Surrogate-model predictions

- Al2O3, Fe on Al moving with a neighbouring V_Al carrying total charge -1, θ-phase: ML-predicted HSE06 long-range migration barrier 2.98 eV
- SiC in F-43m, substitutional Zr on the Si sublattice diffusing with a Si vacancy in charge state -2, 3C: ML-predicted HSE06 energy barrier for diffusion (excluding formation) 3.95 eV
- GaN in P63mc, interstitial Cl diffusion, wurtzite, charge +3: ML-predicted r2SCAN long-range migration barrier 1.58 eV
- zinc-blende ZnTe, mobile interstitial As carrying total charge -1: surrogate HSE06 migration enthalpy 0.63 eV